{"formula": "RbSeO2F", "sg": "P-4m2", "xc": "ML-r2SCAN meta-GGA", "remark": "without LO-TO splitting", "maximum zone-center phonon frequency (no LO-TO splitting) [cm^-1]": 850}
{"formula": "SrPO3F", "sg": "P21/c, No. 14", "xc": "ML-r2SCAN+rVV10", "remark": "without LO-TO splitting", "maximum zone-center phonon frequency (no LO-TO splitting) [cm^-1]": 1197}
{"formula": "Ti2V2Ir", "sg": "I4/mmm", "xc": "ML-r2SCAN meta-GGA", "remark": "without LO-TO splitting", "maximum zone-center phonon frequency (no LO-TO splitting) [cm^-1]": 324}
{"formula": "Cr4SnS8", "sg": "F-43m, No. 216", "xc": "ML-r2SCAN meta-GGA", "remark": "without LO-TO splitting", "maximum zone-center phonon frequency (no LO-TO splitting) [cm^-1]": 382}
{"formula": "Na2SrSnS4", "sg": "R3c", "xc": "ML-r2SCAN+rVV10", "remark": "without LO-TO splitting", "maximum zone-center phonon frequency (no LO-TO splitting) [cm^-1]": 362}
{"formula": "Ge2Pb7Se8S", "sg": "P63/m, No. 176", "xc": "ML-r2SCAN+rVV10", "remark": "without LO-TO splitting", "maximum zone-center phonon frequency (no LO-TO splitting) [cm^-1]": 257}
{"formula": "BaCa(BSe3)F", "sg": "P21/c, No. 14", "xc": "ML-r2SCAN meta-GGA", "remark": "without LO-TO splitting", "maximum zone-center phonon frequency (no LO-TO splitting) [cm^-1]": 850}
{"formula": "BaZnV2O7", "sg": "P21/c, No. 14", "xc": "ML-r2SCAN meta-GGA", "remark": "without LO-TO splitting", "maximum zone-center phonon frequency (no LO-TO splitting) [cm^-1]": 977}
{"formula": "Cs2SrUSe4", "sg": "P2/m, No. 10", "xc": "ML-r2SCAN+rVV10", "remark": "without LO-TO splitting", "maximum zone-center phonon frequency (no LO-TO splitting) [cm^-1]": 195}
{"formula": "C17H15NO5", "sg": "P-1, No. 2", "xc": "ML-r2SCAN meta-GGA", "remark": "without LO-TO splitting", "maximum zone-center phonon frequency (no LO-TO splitting) [cm^-1]": 3221}
{"formula": "Tb3CuSiSe7", "sg": "P63, No. 173", "xc": "ML-r2SCAN+rVV10", "remark": "without LO-TO splitting", "maximum zone-center phonon frequency (no LO-TO splitting) [cm^-1]": 444}
{"formula": "SrNi2F8", "sg": "C2", "xc": "ML-r2SCAN+U", "remark": "without LO-TO splitting", "maximum zone-center phonon frequency (no LO-TO splitting) [cm^-1]": 644}
{"formula": "Ca4Tb4Zn3Si2O17", "sg": "C2, No. 5", "xc": "ML-r2SCAN meta-GGA", "remark": "without LO-TO splitting", "maximum zone-center phonon frequency (no LO-TO splitting) [cm^-1]": 942}
{"formula": "Sr2CaP2", "sg": "Cmc21, No. 36", "xc": "ML-r2SCAN+rVV10", "remark": "without LO-TO splitting", "maximum zone-center phonon frequency (no LO-TO splitting) [cm^-1]": 300}
{"formula": "La2O2S", "sg": "Pnnm, No. 58", "xc": "ML-r2SCAN meta-GGA", "remark": "without LO-TO splitting", "maximum zone-center phonon frequency (no LO-TO splitting) [cm^-1]": 477}
{"formula": "Eu2SnHf2Se7", "sg": "P-421m, No. 113", "xc": "ML-PBEsol+U", "remark": "without LO-TO splitting", "maximum zone-center phonon frequency (no LO-TO splitting) [cm^-1]": 232}
{"formula": "SrVO3Br", "sg": "Pnma, No. 62", "xc": "ML-r2SCAN meta-GGA", "remark": "without LO-TO splitting", "maximum zone-center phonon frequency (no LO-TO splitting) [cm^-1]": 980}
{"formula": "Ba2YAmO6", "sg": "Fm-3m, No. 225", "xc": "ML-r2SCAN0", "remark": "without LO-TO splitting", "maximum zone-center phonon frequency (no LO-TO splitting) [cm^-1]": 746}
{"formula": "Cd2MnO4", "sg": "Cmmm, No. 65", "xc": "ML-r2SCAN+U", "remark": "without LO-TO splitting", "maximum zone-center phonon frequency (no LO-TO splitting) [cm^-1]": 629}
{"formula": "CsMnF3", "sg": "Pm-3m, No. 221", "xc": "ML-r2SCAN+U", "remark": "without LO-TO splitting", "maximum zone-center phonon frequency (no LO-TO splitting) [cm^-1]": 337}
{"formula": "Sr26ScO27", "sg": "Fm-3m, No. 225", "xc": "ML-r2SCAN meta-GGA", "remark": "without LO-TO splitting", "maximum zone-center phonon frequency (no LO-TO splitting) [cm^-1]": 464}
{"formula": "Y8AgGe5", "sg": "I-4, No. 82", "xc": "ML-r2SCAN meta-GGA", "remark": "without LO-TO splitting", "maximum zone-center phonon frequency (no LO-TO splitting) [cm^-1]": 206}
{"formula": "BaLaCrO4", "sg": "I4mm, No. 107", "xc": "ML-r2SCAN+U", "remark": "without LO-TO splitting", "maximum zone-center phonon frequency (no LO-TO splitting) [cm^-1]": 594}
{"formula": "Ba2Co(AsO4)2", "sg": "P21/c, No. 14", "xc": "ML-r2SCAN meta-GGA", "remark": "without LO-TO splitting", "maximum zone-center phonon frequency (no LO-TO splitting) [cm^-1]": 873}
{"formula": "Ba4ZrAl4InAs9", "sg": "P21, No. 4", "xc": "ML-r2SCAN+rVV10", "remark": "without LO-TO splitting", "maximum zone-center phonon frequency (no LO-TO splitting) [cm^-1]": 369}
{"formula": "BeCdFe2Pt11", "sg": "P4/mmm, No. 123", "xc": "ML-r2SCAN meta-GGA", "remark": "without LO-TO splitting", "maximum zone-center phonon frequency (no LO-TO splitting) [cm^-1]": 300}
{"formula": "C7H15NaO7Te", "sg": "P21, No. 4", "xc": "ML-r2SCAN+rVV10", "remark": "without LO-TO splitting", "maximum zone-center phonon frequency (no LO-TO splitting) [cm^-1]": 3487}
{"formula": "MnV4Co6O22", "sg": "C2/m, No. 12", "xc": "ML-r2SCAN+U", "remark": "without LO-TO splitting", "maximum zone-center phonon frequency (no LO-TO splitting) [cm^-1]": 917}
{"formula": "KV4O10F", "sg": "Cmc21, No. 36", "xc": "ML-r2SCAN meta-GGA", "remark": "without LO-TO splitting", "maximum zone-center phonon frequency (no LO-TO splitting) [cm^-1]": 1096}
{"formula": "Ca2NdNbO6", "sg": "P21/c, No. 14", "xc": "ML-r2SCAN meta-GGA", "remark": "without LO-TO splitting", "maximum zone-center phonon frequency (no LO-TO splitting) [cm^-1]": 762}
{"formula": "HfWO5", "sg": "Pnma, No. 62", "xc": "ML-r2SCAN meta-GGA", "remark": "without LO-TO splitting", "maximum zone-center phonon frequency (no LO-TO splitting) [cm^-1]": 1047}
{"formula": "SrZr(PO4)2", "sg": "P-1, No. 2", "xc": "ML-r2SCAN meta-GGA", "remark": "without LO-TO splitting", "maximum zone-center phonon frequency (no LO-TO splitting) [cm^-1]": 1176}